Estimates, from a fitted model

ML-estimated electron affinity [eV]:
NbTeH6C2Cl5 4.17
H8AuC2S2IN4 3.47
P2S5 3.61
Gd4Ho6Ge4O23 1.77
BCl0.9I2.1 2.93
CH5As2SnBr3 (Pm-3m) 3.66
Fe2S3 (No. 167) 4.58
As3GeK5 1.59